Neural-network predictions for real and hypothetical materials.

Nd2RuC4(120) surface (Ibam) by ML-GGA-PBEsol => surface energy 1.29 J/m²